CoPt (101)/AlP (110) contact
functional: ML-r²SCAN+rVV10 with HSE06 band edges
remark: this method failed a lab check
n-type Schottky barrier: 0.67 eV

Ti2GaN (0001)/Bi2GeO5 (100) contact
functional: ML-r²SCAN+rVV10 with HSE06 band edges
remark: this method failed a lab check
n-type Schottky barrier: 1.18 eV

CoSn (10-10)/ZnGeO3 (0001) contact
functional: ML-r²SCAN+rVV10 with HSE06 band edges
remark: this method failed a lab check
n-type Schottky barrier: 1.01 eV

NbSb2 (001)/InP (110) contact
functional: ML-r²SCAN+rVV10 with HSE06 band edges
remark: this method failed a lab check
n-type Schottky barrier: 0.57 eV

LaTe (100)/Na2S (111) contact
functional: ML-r²SCAN+rVV10 with HSE06 band edges
remark: this method failed a lab check
n-type Schottky barrier: 0.31 eV

HfTe5 (010)/BaNb2O6 (001) contact
functional: ML-r²SCAN+rVV10 with HSE06 band edges
remark: this method failed a lab check
n-type Schottky barrier: 1.53 eV

WC (11-20)/KPrS2 (10-14) contact
functional: ML-r²SCAN+rVV10 with HSE06 band edges
remark: this method failed a lab check; 4f levels left out
n-type Schottky barrier: 0.69 eV

tetragonal YSi2 (001)/ZnGa2Te4 (100) contact
functional: ML-r²SCAN+rVV10 with HSE06 band edges
remark: this method failed a lab check
n-type Schottky barrier: 0.95 eV